# Neural-network predictions for possibly hypothetical materials (not calculations)

[ML-r2SCAN] Al7Ba2P in #115: plasma energy = 4.01 eV
[ML-HSE06] amorphous Ta55As45 oxynitride with 11% N (remark: a learned potential made the glass): predicted Eg (with band tails) = 3.81 eV
[ML-r2SCAN+rVV10] Se0.47Si0.27Na0.26 glass (remark: a learned potential made the glass): gravimetric density = 3.41 g cm⁻³
[ML-r2SCAN] ScTe2P9Rh9S3 in #11 (remark: without LO-TO splitting): highest-frequency Γ mode without LO–TO splitting = 481 1/cm
[ML-r2SCAN+rVV10] W2NCl9 in Im-3m: B0 = 16.7 GPa
[ML-r2SCAN+rVV10] W(110) coating on TaN-terminated TaN(10−11) (tungsten carbide structure) (remark: this method failed a lab check): ideal work of separation = 4.39 J/m2
[ML-r2SCAN] LaIr6GeAs3 in P-6m2, (11-20) surface: WF = 4.39 eV
[ML-DD-r2SCANH with spin-orbit coupling] LiRhS2 in P21/m: predicted VBM–CBM gap = 1.83 eV
[ML-r2SCAN+rVV10] vanadium carbide (010) in #63: E_surf = 1.88 J/m2
[ML-r2SCAN] Ti3Sc2B10 in #191: predicted VBM–CBM gap = 0.00 eV
[ML-r2SCAN] amorphous Se65Al27Ta8 oxide (remark: a learned potential made the glass): formation energy E_f = -2.05 eV per atom
[ML-r2SCAN+rVV10] Ba3Si in P42/n, (130) surface: E_surf = 0.48 J/m2
[ML-r2SCAN] Lu2Pb2O7 (110) in #227: E_vac − E_VBM = 5.68 eV
[ML-r2SCAN] Co2La in #227: resistivity ρ at 300 K = 51 uOhm cm
[ML-r2SCAN with HSE06 band edges] ZrPt3/AlGaN2(000-1) interface (remark: this method failed a lab check): n-SBH = 2.33 eV
[ML-HSE06 + SOC] Si0.71875Ge0.28125/Si on Al0.375Ga0.625As(001) (remark: this method failed a lab check): valence-band offset (Si0.71875Ge0.28125 minus Si) = 0.15 eV